largely disordered CaZr on an a-Al2O3 substrate was studied in ML-r²SCAN (remark: a learned potential made the glass; this method failed a lab check), where its effective metal work function equals 3.2 eV.

monoclinic As8Pd2Zn [C2/m] was studied in ML-r²SCAN, where its predicted bandgap energy equals 0.0 eV.

Within ML-r²SCAN, orthorhombic intermetallic ScLu3Bi4 [Cmmm] is found to have a bulk elastic modulus of 62 GPa.

Within ML-HSE, Rb2HgZn2Se4 [C2/m] is found to have a predicted bandgap energy of 1.7 eV.